| compound | space group | functional | remark | result |
|---|---|---|---|---|
| Rb7Mg2Np3AgF24 | P21 | ML-r2SCAN shifted to the HSE06 gap | - | optical birefringence (λ → ∞) 0.0127 |
| Ir6AlTa2 | No. 12 | ML-r²SCAN | - | imaginary part of the interband dielectric function at 0.75 eV 43.9 |
| C12H10Cl2N2O4Ni | No. 2 | ML-r2SCAN + SOC | - | α (VB spin splitting) 0.0000 eV Å |
| Ag3As3MnSe8 | R-3m | ML-r2SCAN+rVV10 | - | hydrostatic bulk modulus 64 GPa |
| Nb2RuPdGa | Imm2 | ML-r²SCAN | - | single-crystal elastic constant C66 93.6 GPa |
| InMn2K5As2Se10 | No. 5 | ML-r2SCAN and r2SCAN+rVV10 | - | ionic permittivity 4.54 |
| La contact to ZnO(000-1) | - | ML-r2SCAN with HSE06 band edges | this method failed a lab check | p-SBH 2.69 eV |
| Ni2Zr6As | No. 2 | ML-r²SCAN | - | reflectance at 450 nm 49.8 % |
| ZrHf4N5 | No. 87 | ML-r²SCAN | - | single-crystal elastic constant C44 137.1 GPa |
| Rh7RuGa4La20 | No. 33 | ML-r²SCAN | - | single-crystal elastic constant C13 37 GPa |
| Ta2Al2Ba3 | No. 71 | ML-r²SCAN | - | lowest bulk plasmon energy 9.8 eV |
| Ba2Na3SbO6 | No. 12 | ML-r2SCAN shifted to the HSE06 gap | - | lowest photon energy with direct absorption coefficient α_dir ≥ 1 μm⁻¹ 4.40 eV |
| WB | No. 63 | ML-r²SCAN | - | phonon free energy Fph(200 K) 55.7 meV atom⁻¹ |
| TiLu3K3S8 | No. 166 | ML-r2SCAN + SOC | - | valence-band spin splitting 0.00 meV |
| CeLiP2O7 | No. 62 | ML-r2SCAN+U | - | conduction-band density-of-states effective mass 25.1 m0 |
| NiCoYB2 | No. 119 | ML-r²SCAN | - | cohesive energy 5.71 eV per atom |